Values estimated by a neural network (not calculations):

Q: What does ML-r2SCAN give for BeMgTe2(1 2 0) (Pmn21)?
A: The surface energy is 0.33 J/m2.

Task: estimate the ML-r2SCAN+rVV10 result for NiOLiBr(0001) (P-3m1).
Answer: ionization energy 6.35 eV

Task: estimate the ML-r2SCAN result for AlAuSe2(1 0 2) (I-42d) (from the bulk band edges).
Answer: ionization energy 5.61 eV

Task: estimate the ML-r2SCAN+rVV10 result for Ga10Ca3Ba2Sb5 (P4/mmm).
Answer: free-carrier plasma frequency 3.79 eV

Q: What does ML-r2SCAN+rVV10 give for the interchange of one Sb atom and one Te atom in Ga4GeSb2Te (I-42m) (charge: 0)?
A: The formation energy of a pair of neighbouring anti-site defects is 0.06 eV.

Task: estimate the ML-r2SCAN+U+rVV10 result for MnP4O11(0 0 1) (Cmme).
Answer: surface energy 0.44 J/m2

Task: estimate the ML-r2SCAN+rVV10 with HSE06 band edges result for Pm-3m NiAl(111) on P3121 GeO2(10-10) (remark: this method failed a lab check).
Answer: Schottky barrier to the conduction band 1.11 eV

Q: What does ML-r2SCAN give for CaFe4Si2SeO14 (C2/c)?
A: The static ε_r is 15.9.